| crystal | theory | remark | result |
|---|---|---|---|
| amorphous Ge17Sb23Ga60 | ML-r²SCAN+D3 | a learned potential made the glass | ΔEf -0.2 eV/atom |
| Pd(111)/SiC(110) (zinc blende type) stack | ML-r²SCAN+rVV10 | this method failed a lab check | work of separation 3.7 J/m² |